A machine-learned model estimated all of the following values to approximate the stated functional; they are not calculations or measurements. Some random noise has been added.

When Ge substituting for Hf directly beside Pt on the Hf sublattice in HfZrO4 (Pc) is treated with estimated HSE06, the binding energy (energy released when two neutral defects form a neutral pair) is about 1.1 eV.
Going by estimated HSE06, the defect binding energy (pair and separate parts all uncharged, positive means bound) for a complex of an extra Fe atom between lattice sites and the W interstitial at nearest-neighbour separation in InGaZnO4 (P2/m) should be 1.4 eV.
Question: For Au(111)/rock salt-type NaF(001) with 1.1e15 Ti atoms per square centimetre between film and substrate (remark: not checked against measurements), what is the relaxed film-substrate work of separation in estimated r2SCAN? Answer: 1.0 J/m2.
The short answer is that the estimated r2SCAN relaxed separation energy per unit area for Sb(0001) on Hf-ended aluminium diboride-type HfB2(0001) with C at 0.86 monolayer coverage where the two meet (remark: not checked against measurements) is 1.5 J/m2.
The predicted segregation energy per atom (most stable interface position minus a position inside the semiconductor) for an interstitial Pt atom at the junction of Nb and Ge(001) (remark: an idealized interface), using estimated r2SCAN, is about -2.5 eV.
For NiAl(110) in contact with aluminium diboride-type YB2(10-11) across an interface containing O at an areal density of 5.3 nm^-2 (remark: this method has passed no lab check, and failed one on pairs that react), the work of adhesion (energy per area to part the interface into relaxed surfaces, leaving the impurity where the energy is lower) at the estimated r2SCAN+rVV10 level of theory is 0.69 J/m².
Here the segregation energy per dopant atom for substitutional Se on the Ge site at an interface site in the Ni2Si/Ge(001) stack (remark: an idealized interface) is given by estimated r2SCAN as -2.1 eV.
Going by estimated r2SCAN, the interface segregation energy (referenced to the dopant inside the semiconductor, negative if the best interface site attracts it) for In at a site normally held by Ge placed at the amorphous Ho0.7Si0.3O1.41N0.16-on-Ge(001) interface (remark: an idealized interface; a learned potential made the glass) should be about 0.04 eV.
